# Values estimated by a neural network for materials that may not exist

When Ho₂GeI₂ (space group R3̄m, #166) is calculated with ML-r2SCAN+rVV10 shifted to the HSE06 gap, the birefringence at 589 nm is 0.70.